Learned estimates of DFT results for materials that may not exist (not calculations).

crystal	symmetry	theory	remark	result
HfRh3 on an InAlAs2 (110) substrate	-	ML-r2SCAN with HSE06 band edges	this method failed a lab check	electron barrier 0.6 eV
Ga7Mo7CN	Fmmm	ML-DFT-r2SCAN	-	resistivity at 300 K 68 μΩ cm
GaSb0.875As0.125/MgSe, (001) orientation, at the in-plane lattice constant of InAs	-	ML-HSE06 + spin-orbit coupling	this method failed a lab check	electron barrier from the first layer into the second 0.4 eV
YLaO3	R-3	ML-DFT-r2SCAN	-	bulk modulus 128 GPa